Throughout this document, values are a machine-learned model's estimates of what the named functional would produce, not calculations or measurements. Some random noise has been added.

The E_bind (energy cost of separating the pair) for neutral pair from neutral constituents obtained with estimated HSE06 hybrid DFT for the Sc–Nb complex (Sc_Ce–Nb_i) in ceria (CeO2) (Fm-3m) is 1.87 eV.
Estimated association energy (neutral pair from neutral constituents, positive = bound) for the Ti–N complex (Ti(i)–N(i)) in B3 aluminium arsenide (estimated HSE06 hybrid DFT): 3.2 eV.
The estimated r²SCAN+rVV10 number for the relaxed work of adhesion of an interface holding 1.3e15 atoms/cm² of magnesium between Ta(110) and rock salt-type HfC(001) (remark: this method has passed no lab check, and failed one on pairs that react) is about 2.0 J/m2.
Estimated HSE06 hybrid DFT binding energy (positive if they attract) (between neutral defects) for a Fe-for-Ga substitution adjacent to Cu in an interstitial position (Fe_Ga–Cu_i) in zinc-blende GaSb (F-43m): about 1.13 eV.
With the estimated r2SCAN meta-GGA functional, the interface segregation energy (lowest-energy interface site minus semiconductor bulk site) for one beryllium atom in place of a host Si atom at the buried interface of Hf2Si-covered SiGe(001) (remark: an idealized interface) works out to -0.9 eV.
[estimated r²SCAN+rVV10] The relaxed adhesion energy (work per area to split the interface, minimized over which surface keeps the impurity) for the Co(0001)/Al-ended 211 MAX-type V2AlC(0001) stack with carbon at a dose of 6.0e14 cm^-2 between the layers (remark: this method has passed no lab check, and failed one on pairs that react) is about 3.36 J/m2.
For the relaxed work of adhesion for the Sb(0001)/fluorite-type CaF2(111) interface with oxygen impurities at 5.2e14 cm⁻² (remark: this method failed a lab check: a work of adhesion's change between two substrates), the estimated r²SCAN+rVV10 value is 0.2 J/m2.
The estimated r2SCAN meta-GGA data give the interface segregation energy (lowest-energy interface site minus semiconductor bulk site) for the O_i defect sitting between the Y3Ge5 (AlB2 type with ordered vacancies) film and the Si(111) surface (remark: an idealized interface) as -1.4 eV.
With estimated r2SCAN meta-GGA, the segregation energy per atom (most stable interface position minus a position inside the semiconductor) for substitutional phosphorus at the plane of contact between a-Al2Mg2O5 and Si(001) (remark: an idealized interface; a learned potential made the glass) is -0.31 eV.
The short answer is that the estimated r2SCAN meta-GGA best-site segregation energy (interface minus semiconductor interior) for a single zirconium interstitial at the boundary between Si(001) and a film of a-Zr0.9Y0.1O1.95 (remark: an idealized interface; a learned potential made the glass) is about -3.10 eV.
Q: What is the estimated r2SCAN meta-GGA segregation energy (final minus initial energy as the dopant leaves the semiconductor interior for the best interface site) for the GdSi/Ge(001) heterointerface hosting the Co_i defect (remark: an idealized interface)? A: -3.59 eV.
For the dopant segregation energy (best interface site relative to the semiconductor interior, negative if the interface is preferred) of zinc on the Si sublattice at an interface site in the Zn/Si(111) stack (remark: an idealized interface), estimated r2SCAN meta-GGA yields -1.45 eV.
According to estimated HSE06 hybrid DFT, the interstitial detachment energy (cost of moving the added interstitial far from the cluster, all species neutral) for the defect in germanium made by adding an interstitial zirconium atom to the P2V cluster equals about 3.2 eV.
For Si containing interstitial sodium attached to the B3V cluster (remark: all defects neutral), the estimated HSE06 hybrid DFT binding energy of the added interstitial is 3.8 eV.
The estimated r2SCAN meta-GGA data give the bulk-to-interface transfer energy (dopant energy at the best interface site minus that in the semiconductor) for one oxygen atom in an interstitial position at an interface site in the BaGe/Si(111) stack (remark: an idealized interface) as about -1.6 eV.
Result for germanium occupying one Si site at the interface of Si(111) with an overlayer of NbB (remark: an idealized interface), estimated r2SCAN meta-GGA level, interfacial segregation energy (energy at the preferred interface site, taking the semiconductor interior as zero): -0.3 eV.
The value we adopt for the estimated HSE06 hybrid DFT binding energy of the complex for neutral defects (positive means attraction) of the Al_i–Zr_Ge pair in Ge is 3.2 eV.
Estimated HSE06 hybrid DFT interstitial trapping energy (energy before capture minus energy after, neutral charge states throughout) for an interstitial hydrogen atom bound to a dopant-vacancy complex of composition Bi3V in diamond-cubic germanium (Fd3̄m, #227): about 1.7 eV.
